Output of a DFT surrogate for materials that may not exist:

crystal; symmetry; system; functional; remark; result
TaCrO2; No. 25; (001) surface; ML-DFT (PBEsol); -; work function Φ 4.35 eV
CuTa26C27; No. 225; -; ML-DFT (r2SCAN); -; B0 332 GPa
β-AlGa0.75In0.25O3/β-Ga2O3 on a (−201) β-Al0.5Ga1.5O3 substrate; -; -; an ML model of a dielectric-dependent hybrid+SOC; this method failed a lab check; valence band offset of β-AlIn0.25Ga0.75O3 with respect to β-Ga2O3 -0.02 eV
silver selenogallate; No. 122; point defect Se_{Ga}; ML-r²SCAN+rVV10 with HSE06 band edges; further charges may be stable; (+/0) CTL above the VBM 0.49 eV
WCu4ZnLu2O9; No. 9; -; ML-DFT (r2SCAN); -; ion-clamped dielectric constant (r²SCAN) 5.47
W2NpB6; No. 191; -; ML-DFT (r2SCAN); -; resistivity ρ at 300 K 22.3 μΩ·cm
CeLi2As2; No. 164; (0001) surface; ML-DFT (r2SCAN); -; surface energy γ 0.42 J/m2
aluminium nitride; No. 225; (100) surface; ML-DFT (r2SCAN); -; surface energy γ 1.53 J/m2